Estimates, from a fitted model

Columns: ML-estimated static dielectric constant; ML-estimated bulk modulus [GPa]; ML-estimated total thermal conductivity [W/(m K)]; ML-estimated energy of formation [eV/atom]
Ba2Dy0.4Ho0.6NbCe0.018O6.04 | 40.2 143 2.25 -3.43
Y6Pt3Ni3H4O20 | 13.6 160 2.51 -2.26
Na2.85Li0.15N | 9.0 26.7 3.39 -0.01
Ca5SbTa3O15 (P-3m1, #164) | 27.5 136 1.83 -3.13
Y3IO8 | 13.9 145 2.71 -2.80
Tb4Ge2S3O7 | 14.7 115 2.17 -2.85
Zn0.95Mn0.05F2 | 7.5 105 5.6 -2.67
Ca5Ta2.18Nb1.82O15 | 33.7 137 1.46 -3.28
Ba0.5Sr1.5TbNbCe0.018O6.04 | 32.1 136 1.74 -3.40
Mg2BSbO6 (Fm-3m, #225) | 10.1 154 6.5 -2.54
BaSO2N | 8.2 39.5 1.71 -1.73
CaTiNb2SiO10 | 30.3 132 1.72 -3.12
ZnSi2 | 18.2 80 15.6 0.00
YK5Zn2N12O24 | 5.9 29.5 1.30 -0.91
YVPbO5 | 19.2 68 2.14 -2.66
K2.94Na0.06HSe2O8 | 6.3 25.3 1.22 -1.45